Estimates, from a fitted model

Columns: ML-estimated energy of formation [eV/atom]; ML-estimated characteristic Debye temperature [K]; ML-estimated volume per atom [Å³]; ML-estimated isotropic shear modulus [gigapascals]; ML-estimated Young's modulus E [gigapascals]
iron(II) selenate (FeSeO4) | -1.18 369 13.06 32 82
Ca2MoNiO6 | -2.51 508 11.38 71 182
GaBr5O14 | -0.22 248 15.17 15 38.3
Sb3PdBr11 | -0.58 119 32.9 6.0 15.6
K3WO3N | -1.79 232 19.80 13 32.9
LuZnCl5 | -2.07 177 26.8 10 25.6
Ni2FeGa | -0.26 324 11.93 46 120
Cs2WO4 | -2.35 155 23.1 9 22.9
AgIO2F2 | -0.85 162 15.74 10 25.8
Ba2Li4RuBr2O5 | -2.24 284 16.59 25 66
BH12S6Br3 | -0.36 192 16.08 4.8 12.4
La2Ga17 | -0.32 295 19.42 36 92
K5Hg2I4Br5 | -1.37 104 38.2 5.0 13.2
SnPd3Pb12F32 | -2.27 217 15.73 20 52
Fm-3m HoAl12 | -0.16 433 17.81 43 112
calcium zirconium borate (CaZr(BO3)2) | -3.24 589 11.18 62 160
Mn2Se3 | -0.65 231 21.3 23 59
Zn2Cd4Ir3Se12 | -0.54 210 22.9 25 68
NaZnN | -0.23 461 12.94 53 128
BaP | -1.18 223 33.2 20 51
HoSb2 | -0.83 218 26.6 32 83
Mg4LaB2.25Ga0.75Te10 | -0.68 182 28.8 15 38.6
CaCo2 | -0.04 317 16.07 36 94
TeS3 | 0.00 175 25.9 10 25.5